{"formula": "HgTe3As4Ir4S2", "sg": "P-3", "xc": "ML-r²SCAN+rVV10", "bulk modulus [GPa]": 137}
{"formula": "monoclinic CaFeC2", "sg": "Cc", "xc": "ML-DD-r²SCANH with spin-orbit coupling", "predicted band gap [eV]": 0.84}
{"formula": "a-Al0.7Ta0.3O1.54N0.17 deposited on 4H-SiC", "xc": "ML-r²SCAN with hybrid band edges", "remark": "a learned potential made the glass; this method failed a lab check", "electron barrier [eV]": 0.55}
{"formula": "triclinic MgSn2B2O8", "sg": "P-1", "xc": "ML-DFT (r2SCAN)", "electronic permittivity by r2SCAN": 3.55}
{"formula": "amorphous 46.4Y2O3-40SiO2-13.6Al2O3 (mol%)", "xc": "an ML model of a learned potential", "density [g/cm³]": 4.22}
{"formula": "Y23Pd9C5", "sg": "P63/mcm", "xc": "ML-DFT (r2SCAN)", "plasma frequency [eV]": 1.38}
{"formula": "hexagonal CaMnOS", "sg": "P63mc", "case": "Mn vacancy hopping, ion charge: 2, path: the easiest", "xc": "ML-HSE06 on a learned potential's paths", "migration barrier [eV]": 1.05}
{"formula": "hexagonal NaLiCO3", "sg": "P-62m", "case": "(10-10) facet, from the bulk band edges", "xc": "ML-DFT (r2SCAN)", "ionization potential [eV]": 5.30}
{"formula": "tetragonal AuCuPt3", "sg": "I4mm", "case": "(110) facet", "xc": "ML-DFT (r2SCAN)", "work function [eV]": 5.45}
{"formula": "Sc4Cr5WO24", "sg": "Cmm2", "case": "(101) surface, from the bulk band edges", "xc": "ML-DFT (r2SCAN)", "ionization potential [eV]": 8.18}
{"formula": "monoclinic TlSmMo2O8", "sg": "C2/m", "case": "neutral O vacancy (V_O), O-rich conditions", "xc": "ML-DFT (r2SCAN)", "formation energy [eV]": 4.85}
{"formula": "D8m V5Si3(100)/anti-Ruddlesden–Popper Ca4Bi2O(001) Schottky contact", "xc": "ML-r²SCAN+rVV10 with HSE06 band edges", "remark": "this method failed a lab check", "electron barrier [eV]": 0.54}